formula, symmetry, case, method, remark, result
amorphous TiO2-CaO (molar ratio 88:12), -, -, ML-r²SCAN+rVV10, a learned potential made the glass, density 3.8 g/cm³
InAsO4 (indium orthoarsenate), "P2/c, No. 13", at 300 K, ML-r2SCAN, -, isotopically pure lattice thermal conductivity 11 W/(m K)
Ti(10-11)/α-In2Se3 monolayer (octahedral In down) junction, -, -, ML-r²SCAN+rVV10 with HSE06 band edges, this method failed a lab check, electron barrier 0.1 eV
SrIrO3, "R-3c, No. 167", -, ML-PBEsol, -, predicted band gap 0.0 eV
RbZnPO4 (rubidium zinc phosphate), "Amm2, No. 38", -, ML-r2SCAN, -, hole mass 4 m_e
Sr5Sn3H, "I4/mcm, No. 140", -, "ML-r²SCAN, from the Fermi surface", -, mean plasma frequency 1.4 eV
HfV5FeCo2Ni, "P2/m, No. 10", -, ML-r2SCAN, -, formation energy -0.1 eV per atom
"ErAs(100) deposited on MgMoN2(0001), fit 3", -, -, ML-r²SCAN+rVV10 with HSE06 band edges, this method failed a lab check; 4f levels left out, electron barrier 1.6 eV